Estimated by a model fitted to DFT

compound & case & theory & remark & 0/-1 level, VBM-referenced [eV] \\
\hline
crystalline InGaZnO4, with Ga and Zn ordered in rows & 1NN complex of substitutional Na on the Ga site with one Li atom in an interstitial position & ML-HSE06 & shallow levels aren't counted & 0.64 \\